Estimates for ideal, clean interfaces

Within ML-r2SCAN+rVV10, PtSi(100) (Pnma) deposited on LaPb3(111) (Pm-3m) is found to have a W_sep of 2.02 J/m².

Ru(10-11) (P6_3/mmc) deposited on MoB(001) (I4_1/amd) was studied in ML-r2SCAN+rVV10, where its W_sep equals 5.44 J/m².

SrMoO4(112) (I4_1/a) deposited on BaTiF6(10-10) (R-3m) was studied in ML-r2SCAN+rVV10, where its W_sep equals 0.57 J/m².

Within ML-r2SCAN+rVV10, the Sr(001)/TiB(101) interface (remark: this method has passed no lab check, and failed one on pairs that react) is found to have a W_sep of 1.87 J/m².

Within ML-r2SCAN+rVV10, W(110) (Im-3m) deposited on Ag2SiO3(011) (P2_12_12_1) (remark: this method failed a lab check: work of separation) is found to have a W_sep of 2.66 J/m².

NiB(010) (Cmcm) deposited on KHoS2(10-14) (R-3m) was studied in ML-r2SCAN+rVV10 (remark: this method failed a lab check: work of separation), where its W_sep equals 1.02 J/m².

Fm-3m PbS(110) on Fd-3m C(110) was studied in ML-r2SCAN+rVV10, where its W_sep equals 1.52 J/m².

PdTe(0001) (P6_3/mmc) deposited on LaPb3(111) (Pm-3m) was studied in ML-r2SCAN+rVV10, where its W_sep equals 1.91 J/m².

Within ML-r2SCAN+rVV10, Ti(10-10) (P6_3/mmc) deposited on CoO(100) (Fm-3m) (remark: this method failed a lab check: work of separation) is found to have a W_sep of 2.77 J/m².

Within ML-r2SCAN+rVV10, Be(10-10) (P6_3/mmc) deposited on Nb2O5(100) (C2/c) (remark: this method failed a lab check: work of separation) is found to have a W_sep of 1.41 J/m².

Within ML-r2SCAN+rVV10, Co(111) (Fm-3m) deposited on Li3As(10-11) (P6_3/mmc) (remark: this method failed a lab check: work of separation) is found to have a W_sep of 1.61 J/m².

CdBr2(0001) (P6_3mc) [4H polytype] deposited on InN(10-10) (P6_3mc) was studied in ML-r2SCAN+rVV10, where its W_sep equals 0.36 J/m².

I41/amd WB(001) on C2/m CuNbO3(110) was studied in ML-r2SCAN+rVV10 (remark: this method failed a lab check: work of separation), where its W_sep equals 1.53 J/m².

Within ML-r2SCAN+rVV10, Ibam V6Si5(010) on R-3m KPrO2(10-14) (remark: this method failed a lab check: work of separation) is found to have a W_sep of 1.05 J/m².

Within ML-r2SCAN+rVV10, Pm-3m CoGa(111) on P6322 Ni3N(0001) is found to have a W_sep of 4 J/m².

Within ML-r2SCAN+rVV10, PdCu3(110) (Pm-3m) deposited on Th2N2Te(101) (I4/mmm) (remark: this method failed a lab check: work of separation) is found to have a W_sep of 1.67 J/m².

P4/mmm NbIr(101) on P4/mbm Hf3Si2(100) was studied in ML-r2SCAN+rVV10, where its W_sep equals 4.51 J/m².

HfO2(001) (P4_2/nmc) deposited on CdBr2(0001) (P6_3mc) [4H polytype] was studied in ML-r2SCAN+rVV10, where its W_sep equals 0.25 J/m².

Im-3m K(100) on P-6m2 NbN(10-10) was studied in ML-r2SCAN+rVV10, where its W_sep equals 1.2 J/m².

Within ML-r2SCAN+rVV10, ScAs(100) (Fm-3m) deposited on BaGeO3(001) (P2_12_12_1) (remark: this method failed a lab check: work of separation) is found to have a W_sep of 0.67 J/m².

Within ML-r2SCAN+rVV10, Rb3AuO(110) (Pm-3m) deposited on AlAs(100) (F-43m) is found to have a W_sep of 0.69 J/m².

PdTe2(0001) (P-3m1) deposited on Ti(10-10) (P6_3/mmc) was studied in ML-r2SCAN+rVV10, where its W_sep equals 3.03 J/m².

Within ML-r2SCAN+rVV10, Os(0001) on NaCl(001) (rock salt structure) (remark: this method failed a lab check: a work of adhesion's change between two substrates) is found to have a W_sep of 0.45 J/m².

Within ML-r2SCAN+rVV10, WC(10-10) (P-6m2) deposited on Ba2MgWO6(110) (Fm-3m) (remark: this method failed a lab check: work of separation) is found to have a W_sep of 1.57 J/m².

Within ML-r2SCAN+rVV10, P-3m1 Ti2O(10-10) on Fm-3m Cu(100) is found to have a W_sep of 4.04 J/m².

Within ML-r2SCAN+rVV10, Li(110) (Im-3m) deposited on SrZrO3(100) (Pm-3m) (remark: this method failed a lab check: work of separation) is found to have a W_sep of 1.08 J/m².

Os(0001) on MoSi2(001) (molybdenum disilicide structure) was studied in ML-r2SCAN+rVV10 (remark: this method has passed no lab check, and failed one on pairs that react), where its W_sep equals 4.74 J/m².

Within ML-r2SCAN+rVV10, LiPd(0001) (P-6m2) deposited on LaSe(100) (Fm-3m) is found to have a W_sep of 2.32 J/m².

Within ML-r2SCAN+rVV10, RbLaO2(0001) (R-3m) deposited on Si(100) (Fd-3m) is found to have a W_sep of 0.57 J/m².

ScNi2(100) (Fd-3m) deposited on Li2ZrF6(10-10) (P-31m) was studied in ML-r2SCAN+rVV10 (remark: this method failed a lab check: work of separation), where its W_sep equals 1.16 J/m².

FeCo(110) (Pm-3m) deposited on Ag(100) (Fm-3m) was studied in ML-r2SCAN+rVV10, where its W_sep equals 2.85 J/m².

ScGe(010) (Cmcm) deposited on CuSe2(010) (Pnnm) was studied in ML-r2SCAN+rVV10, where its W_sep equals 1.78 J/m².